Machine-learning estimates, not calculations

ML-hybrid DFT (HSE06) predicts that a Sb–Na defect pair (Sb_Ge–Na_i) in Ge (remark: shallow levels aren't counted) has a transition level above valence band (+2/0) of 0.62 eV.
surrogate hybrid DFT (HSE06) gives a Sn–Y defect pair (Sn_Hf–Y_Hf) in tetragonal HfSiO4 (space group #141) (remark: shallow levels aren't counted) a transition level above valence band (-1/-3) of 5.52 eV.
estimated hybrid DFT (HSE06) gives a W–Ni defect pair (W_Hf–Ni_i) in o-HfO2 (space group #29) a binding energy (positive if they attract) (W_Hf(+1) + Ni_i(0) → W_Hf–Ni_i(+1)) of 0.69 eV.
surrogate hybrid DFT (HSE06) predicts that an As–Hf defect pair (As_Al–Hf_Al) in AlN (remark: shallow levels aren't counted) has a transition level above valence band (+3/+1) of 2.39 eV.
ML-hybrid DFT (HSE06) predicts that P on O's site next to interstitial H in anatase TiO2 (space group I41/amd) (remark: shallow levels aren't counted) has a transition level above valence band (+6/0) of 2.53 eV.
surrogate hybrid DFT (HSE06) gives a C–O defect pair (C_O–O_i) in baddeleyite (ZrO2) a binding energy (positive if they attract) (C_O(+4) + O_i(-2) → C_O–O_i(+2)) of 4.17 eV.
surrogate hybrid DFT (HSE06) gives a Fe–Sr defect pair (Fe_Ga–Sr_In) in CuAu-I ordered InGaAs2 (space group #115) (chemically ordered alloy) a binding energy (positive if they attract) (between neutral defects) of 0.19 eV.
estimated DFT (r2SCAN) predicts that S diffusing interstitially in orthorhombic YF3 (q = +2) has a migration barrier of 1.16 eV.
estimated hybrid DFT (HSE06) gives a Mg–Sc defect pair (Mg_In–Sc_Zn) in monoclinic InGaZnO4 (space group #10) (chemically ordered alloy) (remark: shallow levels aren't counted) a transition level above valence band (+1/0) of 0.16 eV.
ML-hybrid DFT (HSE06) gives Be on Ti's site next to a vacancy of O in tetragonal SrTiO3 (space group I4/mcm) a binding energy (positive if they attract) (Be_Ti(-2) + v_O(+2) → Be_Ti–v_O(0)) of 0.57 eV.
surrogate hybrid DFT (HSE06) predicts that Ge on Zr's site next to W on Hf's site in HfZrO4 (space group Pc) (an ordered alloy) has a binding energy (positive if they attract) (Fermi level at the conduction band's bottom) of -0.73 eV.
ML-predicted hybrid DFT (HSE06) gives an I–F defect pair (I_O–F_i) in α-quartz SiO2 (space group #154) (remark: shallow levels aren't counted) a transition level below conduction band (+1/0) of 5.57 eV.